Properties predicted by machine learning (not first-principles results).

La3TiPd4Au16 (space group P-6m2) by ML-r²SCAN → shear modulus 30 GPa
brookite-structured TiO2(001) with a Cu(111) overlayer by ML-r2SCAN+rVV10 (remark: this method failed a lab check) → interfacial cleavage energy 1.0 J m-2
SrTi8Sn15O32 (space group Cm), neutral Sn vacancy, Sn-rich by ML-r²SCAN → formation enthalpy 1.2 eV
monoclinic HgBe3H4Cl4 (space group Cc) by ML-r²SCAN → incompressibility 14 GPa
amorphous 82GeO2–18HfO2 (mol%) by ML-r2SCAN+rVV10 (remark: a learned potential made the glass) → formation energy -2.1 eV per atom
P41212 TeO2(101) on Pnnm RuP2(001) by ML-r2SCAN+rVV10 with HSE06 band edges → valence band offset (film relative to the substrate) -2.0 eV
orthorhombic C5H5NaBrN3O3 (space group P21212), chlorine incorporated on the oxygen sublattice by ML-DD-RSH-CAM (remark: further charges may be stable) → (0/-) charge transition level above the VBM 3.6 eV
film of cubic CaF2(111) on cubic LiCl(100) by ML-r2SCAN+rVV10 with HSE06 band edges → valence band offset (film relative to the substrate) -2.3 eV
orthorhombic Fe3B4 (space group Immm) by ML-r²SCAN (remark: without LO-TO splitting) → highest phonon wavenumber at q = 0 (without LO–TO splitting) 920 cm⁻¹
film of orthorhombic KCuO2(010) on tetragonal ZnCN2(110) by ML-r2SCAN+rVV10 with HSE06 band edges → valence band offset (film relative to the substrate) 2.0 eV
orthorhombic Nb6Zn6Cu31Ag4Au3 (space group Fmm2) by ML-r²SCAN → room-temperature resistivity 31 μΩ-cm
orthorhombic CaMnGaO4 (space group Pmc21) by ML-HSE06 → predicted VBM–CBM gap 2.5 eV